{"compound": "Mg6GeO8", "space_group": "Fm-3m, No. 225", "method": "ML-HSE06", "electronic dielectric constant": 2.91}
{"compound": "CdZn3S4", "space_group": "Pc, No. 7", "system": "(230) face, from the bulk band edges", "method": "ML-HSE06", "ionization potential (IP) [eV]": 6.72}